Estimates, from a fitted model

For each compound: ML-estimated Debye temperature [K]; ML-estimated enthalpy of formation [eV atom⁻¹]; ML-estimated thermal conductivity [W/(m K)]; ML-estimated volume per atom [Å³]; ML-estimated incompressibility [GPa]
hexagonal Ce3TiP5 (cerium titanium phosphide) [P6_3/mcm] = 324 -1.46 3.15 20.6 87
Sr2YZn0.6Ca2.4O6.85 = 461 -3.21 1.70 14.58 106
intermetallic YIn2Cu9 = 291 -0.17 40.4 14.43 113
Cd3Sc4Ba10Te3O28 = 413 -2.79 2.26 14.63 132
Nd0.8B0.2CoC2 = 486 -0.31 6.9 11.84 166
LaPtFe4Si2 (lanthanum platinum iron silicide) = 350 -0.48 6.9 15.18 140
Zn2Ca3K2Sb2P2 = 267 -0.84 1.35 27.1 36.4
EuAuSi3 = 319 -0.48 16.7 18.97 94
intermetallic Ce3ErAl7 = 321 -0.51 9.3 22.0 76
DyV2 [Fd-3m] = 197 0.04 8.6 18.99 85
Yb2TiSi2 = 307 -0.74 2.60 20.0 90
YCu2Sb2Na2S4 = 248 -0.99 1.04 22.1 43.9
intermetallic Ru4Cu13 = 335 0.15 29.5 12.29 173
Os2Pb2O7 (osmium lead oxide) = 325 -1.22 3.48 13.27 149
SrAg2SnSe4 (strontium silver tin selenide) = 164 -0.78 0.494 26.5 36.7
Mg2InCuSe4 = 240 -0.97 2.60 25.2 53